Ag1 Al1 Ga4 O8 in C2/m, #12 by ML-hybrid DFT (HSE06) → estimated band gap 2.9 eV
Ca14 La1 Sr1 in P4/mmm, #123, (001) facet by ML-DFT (r2SCAN) → work function 2.7 eV
interface of Al₀.₈₁₂₅Ga₀.₁₈₇₅Sb with Al₀.₉₃₇₅Ga₀.₀₆₂₅As, strained to InAs (001) by ML-HSE06 with spin–orbit coupling (remark: this method failed a lab check) → electron barrier from the first layer into the second -0.6 eV
1L α-In₂Se₃ (tetrahedral In down) contacted by Au (100) by ML-r2SCAN+rVV10 with HSE06 band edges (remark: this method failed a lab check) → electron barrier 0.4 eV
Cs1 Sb1 Sn1 in P6₃mc, #186, (21-30) facet, from the bulk band edges by ML-hybrid DFT (HSE06) → ionization energy 2.9 eV
Al (111)/B₂O₃ (01−11) (trigonal boria structure) interface by ML-r2SCAN+rVV10 with HSE06 band edges → electron barrier 2.7 eV
crystalline Zr₃TaC₄/a-SiO₂ stack by ML-DFT (r2SCAN) (remark: a learned potential made the glass; this method failed a lab check) → effective work function 3.9 eV
amorphous SiO₂/HfO₂ interface modified by an oxide layer of 50 at.% Au and 50 at.% Pm on a cation basis by ML-DFT (r2SCAN) (remark: a learned potential made the glass; this method failed a lab check; the HfO2 is largely crystalline) → threshold shift -0.65 V
RbCl (100) (Fm-3m) grown on InGaP₂ (112) (P-4m2) [zincblende (110)] by ML-r2SCAN+rVV10 (remark: this method failed a lab check) → work of separation 0.2 J/m²
Si₃N₄ (10-10) (P6₃/m) contacted by Pd₄S (100) (P-42₁c) by ML-r2SCAN+rVV10 with HSE06 band edges (remark: this method failed a lab check) → electron barrier 4.1 eV
film of a-La₀.₆Al₀.₄O₁.₅ on 4H-SiC by ML-r2SCAN with hybrid band edges (remark: a learned potential made the glass; this method failed a lab check) → electron barrier 0.7 eV
Sb(0001) on ZnO(10−10) (wurtzite structure) by ML-r2SCAN+rVV10 with HSE06 band edges → electron barrier 0.4 eV
film of a-SiZnO₃ on SiGe by ML-r2SCAN with hybrid band edges (remark: a learned potential made the glass; this method failed a lab check) → electron barrier 1.4 eV
Mg5 Sb2 Si1 in P2₁, #4 by ML-hybrid DFT (HSE06) → estimated band gap 0.9 eV
Mn4 Mo1 Ti5 in P4/mmm, #123, (101) facet by ML-DFT (r2SCAN) → work function 3.7 eV
HgIn4P4Se in R3m, (11-20) surface by ML-DFT (r2SCAN) → ionization energy 5.5 eV